Estimates for ideal, clean interfaces

formula & method & remark & result \\
\hline
film of NiAs(10-10) on Ca$_2$Ta$_2$O$_7$(110) & ML-estimated r²SCAN+rVV10 & this method failed a lab check: work of separation & separation work 0.46 J m-2 \\
Sn(100)/Sr-terminated orthorhombic perovskite-structured SrHfO$_3$(101) interface & ML-estimated r²SCAN+rVV10 & this method failed a lab check: a work of adhesion's change between two substrates & ideal work of separation (W$_{sep}$) 0.78 J m-2 \\
film of SrAg$_5$(0001) on NiSb(0001) & ML-estimated r²SCAN+rVV10 & - & separation work 2.1 J m-2 \\
I4/mmm In(110) on Fm-3m YB12(100) & ML-estimated r²SCAN+rVV10 & - & separation work 1.92 J m-2 \\
film of Ta$_2$Ni(110) on Fe$_2$B(211) & ML-estimated r²SCAN+rVV10 & - & separation work 4.93 J m-2 \\
film of YSe(100) on SiGe(110) & ML-estimated r²SCAN+rVV10 & this method failed a lab check: work of separation & separation work 1.79 J m-2 \\
Cu(001)/monazite-structured LaPO$_4$(010) interface & ML-estimated r²SCAN+rVV10 & this method failed a lab check: a work of adhesion's change between two substrates & ideal work of separation (W$_{sep}$) 0.67 J m-2 \\
film of LaS(100) on Ba$_2$In$_2$O$_5$(100) & ML-estimated r²SCAN+rVV10 & this method failed a lab check: work of separation & separation work 2.25 J m-2 \\
film of MoGe$_2$(101) on monoclinic BiVO$_4$(010) & ML-estimated r²SCAN+rVV10 & this method failed a lab check: work of separation & separation work 1.12 J m-2 \\
Ba(110) on Al-ended Ti2AlN(0001) (211 MAX structure) & ML-estimated r²SCAN+rVV10 & this method has passed no lab check, and failed one on pairs that react & ideal work of separation (W$_{sep}$) 1.51 J m-2 \\
film of Os(10-10) on Hf$_2$S(10-12) & ML-estimated r²SCAN+rVV10 & - & separation work 4.8 J m-2 \\
film of CoGe(001) on WO$_3$(001) & ML-estimated r²SCAN+rVV10 & this method failed a lab check: work of separation & separation work 1.24 J m-2 \\
film of K$_2$O(111) on Si(100) & ML-estimated r²SCAN+rVV10 & - & separation work 1.66 J m-2 \\
film of SrSnO$_3$(010) on BaMoO$_4$(001) & ML-estimated r²SCAN+rVV10 & - & separation work 1.34 J m-2 \\
P-31m Ta2N(10-10) on I41md NbP(103) & ML-estimated r²SCAN+rVV10 & - & separation work 3.39 J m-2 \\
film of TaIr$_3$(100) on Al(111) & ML-estimated r²SCAN+rVV10 & - & separation work 5.65 J m-2 \\
film of ThSe$_2$(001) on WSe$_2$(0001) & ML-estimated r²SCAN+rVV10 & - & separation work 0.37 J m-2 \\
film of NdGaO$_3$(100) on RbTmO$_2$(10-14) & ML-estimated r²SCAN+rVV10 & - & separation work 1.25 J m-2 \\
Fm-3m Ag(111) on P6/mmm YSi2(10-11) & ML-estimated r²SCAN+rVV10 & - & separation work 1.68 J m-2 \\
film of Sr$_3$P$_2$O$_8$(01-12) on BaMg$_2$As$_2$(10-11) & ML-estimated r²SCAN+rVV10 & - & separation work 0.81 J m-2 \\
film of FeCo(110) on CuS$_2$(100) & ML-estimated r²SCAN+rVV10 & - & separation work 2.68 J m-2 \\
cubic CdSe(110) deposited on RbLaS₂(0001) & ML-estimated r²SCAN+rVV10 & - & separation work 0.21 J m-2 \\
film of LaRu$_2$(100) on NdPt$_2$(110) & ML-estimated r²SCAN+rVV10 & - & separation work 3.53 J m-2 \\
R-3m Ti5Al2C3(0001) on P-3m1 TiSe2(0001) & ML-estimated r²SCAN+rVV10 & - & separation work 2.88 J m-2 \\
film of Ta$_2$Si(211) on RbCl(110) & ML-estimated r²SCAN+rVV10 & this method failed a lab check: work of separation & separation work 0.56 J m-2 \\
film of PdAs$_2$(110) on Hf$_2$S(0001) & ML-estimated r²SCAN+rVV10 & - & separation work 3.61 J m-2 \\
film of RuO$_2$(110) on bcc W(100) & ML-estimated r²SCAN+rVV10 & - & separation work 5.31 J m-2 \\
film of SmSI(0001) on GaP(110) & ML-estimated r²SCAN+rVV10 & - & separation work 0.19 J m-2 \\
Ga(010)/matlockite-structured BiOCl(001) interface & ML-estimated r²SCAN+rVV10 & this method failed a lab check: a work of adhesion's change between two substrates & ideal work of separation (W$_{sep}$) 0.32 J m-2 \\
film of Ti$_2$N(210) on TiSb$_2$(112) & ML-estimated r²SCAN+rVV10 & - & separation work 2.92 J m-2 \\
film of ScSb(100) on CsAu(110) & ML-estimated r²SCAN+rVV10 & this method failed a lab check: work of separation & separation work 0.63 J m-2 \\
Fm-3m Al(100) on Pm-3m CuAu3(100) & ML-estimated r²SCAN+rVV10 & - & separation work 3.46 J m-2 \\